# Neural-network predictions for possibly hypothetical materials (not first-principles results)

With ML-r2SCAN+rVV10, we obtain for double-layer TaTiTe₄ (remark: this method failed a lab check) a work of adhesion of 0.362 J m⁻².